Calculated results with some random noise added

At the approximate r2SCAN level, the Al_Zr-V_Zr pair in charge state -5 in monoclinic ZrO2 (remark: The guest and the vacancy have formal charges of one sign, so they may repel, and be kept together only by the definition) shows a migration enthalpy (along [0 0 1]) of 1.52 eV. At the approximate r2SCAN level, Ge migration by the vacancy mechanism in Al2O3 in R-3c (corundum, on Al's site, paired with a vacancy of Al, charge -2) shows a migration barrier (within the (0 0 1) plane) of 2.88 eV. At the approximate r2SCAN level, Br_i in the -1 charge state in SrTiO3 (tetragonal) (remark: r2SCAN's barrier changed by +0.34 eV from the smaller supercell to the larger, so it may not be converged in the cell's size) shows a long-range migration barrier (in all three dimensions) of 2.14 eV. At the approximate HSE06 level, Mo atom at an interstitial site in charge state 0 in GaP (zinc-blende) (remark: If the spin changes on the way, to 4 unpaired electrons, the barrier in r2SCAN could be as low as 1.72 eV; If the spin changes on the way, to 4 unpaired electrons, the barrier in HSE06 could be as low as 1.74 eV; If the spin changes on the way, to 2 unpaired electrons, the barrier in r2SCAN in the smaller cell could be as low as 2.10 eV) shows a migration enthalpy (in all three dimensions) of 2.78 eV. At the approximate HSE06 level, interstitially diffusing Fe in charge state 0 in WSe2 (bulk 2H, unpaired electrons: 2) shows a diffusion barrier (within the (0 0 1) plane) of 0.57 eV. At the approximate r2SCAN level, migration of interstitial Ti in SiC in F-43m (3C, charge +4) shows a hopping barrier for long-range diffusion (in all three dimensions) of 3.49 eV. According to approximate r2SCAN, substitutional Pt on the Co sublattice diffusing with a Co vacancy in fluorite-type CoSi2 has a migration barrier (in all three dimensions) of 2.92 eV.